Values estimated by a neural network for real and hypothetical materials:

We ran ML-r2SCAN+U on Ni₃(SO₃)₃·H₂O [P1̄] and found that its electron effective mass m* is 21 m_e.
When Nb₃TeAt₇ [P6₃mc] is calculated with ML-r2SCAN+rVV10, the electron effective mass m* is 1.4 m_e.
We ran ML-r2SCAN+U on Rh₃NiSbO₈ [R3̄m] and found that its electron effective mass m* is 1.3 m_e.
When CrMnMgS₄ [C2/c] is calculated with ML-DFT (r2SCAN), the electron effective mass m* is 0.8 m_e.
We ran ML-DFT (r2SCAN) on La₄Zn₃O₉ [Cc] and found that its electron effective mass m* is 0.8 m_e.
When Cs₃AsTe₃ [C2] is calculated with ML-r2SCAN+rVV10, the electron effective mass m* is 1.1 m_e.
We ran ML-DFT (r2SCAN) on FeHgCuS₃ [P2/c] and found that its electron effective mass m* is 3 m_e.
We ran ML-DFT (r2SCAN) on NaCdAlS3 [P-6] and found that its electron effective mass m* is 0.3 m_e.